1. Bi9CaY2 [P4/mmm]: ML-DFT (r2SCAN) average interband ε₂ between 800 and 2500 nm 51.6
2. Ca8Si5IrAu10 [C2/m]: ML-DFT (r2SCAN) average interband ε₂ between 800 and 2500 nm 28.1
3. Co2Fe8HfMn2Sc3 [P23]: ML-DFT (r2SCAN) average interband ε₂ between 800 and 2500 nm 42.3
4. Cl3Zr [P63/mcm]: ML-r²SCAN+rVV10 average interband ε₂ between 800 and 2500 nm 0.1
5. Nb2PtTi [P42/mmc]: ML-DFT (r2SCAN) average interband ε₂ between 800 and 2500 nm 63.9
6. MgAu2Cu [P63/mmc]: ML-DFT (r2SCAN) average interband ε₂ between 800 and 2500 nm 33.4
7. AgS4Sc5 [C2/m]: ML-DFT (r2SCAN) average interband ε₂ between 800 and 2500 nm 34.4
8. BiScSe [P4/nmm]: ML-DFT (r2SCAN) average interband ε₂ between 800 and 2500 nm 8.6
9. Ba3Y2 [I4/mmm]: ML-DFT (r2SCAN) average interband ε₂ between 800 and 2500 nm 28.3
10. CaInRh2 [I422]: ML-DFT (r2SCAN) average interband ε₂ between 800 and 2500 nm 33.6
11. Ge2IrRhY [I-4m2]: ML-DFT (r2SCAN) average interband ε₂ between 800 and 2500 nm 25.4
12. GaZn7 [I4/mmm]: ML-DFT (r2SCAN) average interband ε₂ between 800 and 2500 nm 33.8
13. InP3Sc2 [P-3m1]: ML-DFT (r2SCAN) average interband ε₂ between 800 and 2500 nm 11.6
14. Mn8NbSc3 [P1]: ML-DFT (r2SCAN) average interband ε₂ between 800 and 2500 nm 41.6
15. Ti4SbAlO2 [P-6m2]: ML-DFT (r2SCAN) average interband ε₂ between 800 and 2500 nm 35.7
16. Ca2La15Zn2 [R-3m]: ML-DFT (r2SCAN) average interband ε₂ between 800 and 2500 nm 58.8
17. Al6Si2Zn [P-62m]: ML-DFT (r2SCAN) average interband ε₂ between 800 and 2500 nm 79.2
18. AlB2Pd2Sr [Cmcm]: ML-DFT (r2SCAN) average interband ε₂ between 800 and 2500 nm 22.1
19. Ba2GaInN [P21/m]: ML-DFT (r2SCAN) average interband ε₂ between 800 and 2500 nm 9.9
20. As3C4Sc8Se [R-3m]: ML-DFT (r2SCAN) average interband ε₂ between 800 and 2500 nm 14.7
21. Te3YZn2 [P21/m]: ML-DFT (r2SCAN) average interband ε₂ between 800 and 2500 nm 3.3
22. Ni4P2Y [P42/mnm]: ML-DFT (r2SCAN) average interband ε₂ between 800 and 2500 nm 40.2
23. CrGa3La2 [F-43m]: ML-DFT (r2SCAN) average interband ε₂ between 800 and 2500 nm 36.8
24. Ca2SrYS4 [P2/m]: ML-r²SCAN+rVV10 average interband ε₂ between 800 and 2500 nm 0.4
25. Sc4PtGa3 [Pmm2]: ML-DFT (r2SCAN) average interband ε₂ between 800 and 2500 nm 38.0
26. Au2Ca3Ga3Sn3Zn [P4/mmm]: ML-DFT (r2SCAN) average interband ε₂ between 800 and 2500 nm 46.7
27. BaLa2Si6 [P6/mmm]: ML-DFT (r2SCAN) average interband ε₂ between 800 and 2500 nm 40.4
28. Au3Sc2W [P63/mmc]: ML-DFT (r2SCAN) average interband ε₂ between 800 and 2500 nm 36.7
29. Ag3AlZn2Zr3 [Amm2]: ML-DFT (r2SCAN) average interband ε₂ between 800 and 2500 nm 38.8
30. La6Y6NiGePt2 [P4/mmm]: ML-DFT (r2SCAN) average interband ε₂ between 800 and 2500 nm 39.9
31. Al8Au4LaSi [I4/mmm]: ML-DFT (r2SCAN) average interband ε₂ between 800 and 2500 nm 32.6
32. La2Mg6TiCu9 [P1]: ML-DFT (r2SCAN) average interband ε₂ between 800 and 2500 nm 55.1